# Approximate values from a learned model (not simulated directly)

formula, space group, method, remark, result
Ge2TeS6, C2, ML-r²SCAN+rVV10, -, conduction-band effective mass 0.90 m_0
Pm-3m Ti3AlC(100) on P-3m1 La2O2Se(01-11), -, ML-r²SCAN+rVV10, this method failed a lab check, work of interfacial separation 1.52 J/m2
P21/m Ir4Si5(10-1) on Fmmm Cs2P3(001), -, ML-r²SCAN+rVV10 with HSE06 band edges, this method failed a lab check, Schottky barrier Φ_n 1.39 eV
trigonal HfSe2(0001) deposited on rhombohedral Bi4Se3(0001), -, ML-r²SCAN+rVV10, this method failed a lab check, work of interfacial separation 0.30 J/m2